Ti3AlCu3Pt9 (#221); ML-DFT-r2SCAN; bulk resistivity at room temperature 26.2 μΩ-cm
Sc2SiO5 (#15), oxygen self-interstitial (O(i)); ML-r2SCAN with HSE06 band edges (remark: further charges may be stable); (+/0) thermodynamic transition level above the valence band edge 1.26 eV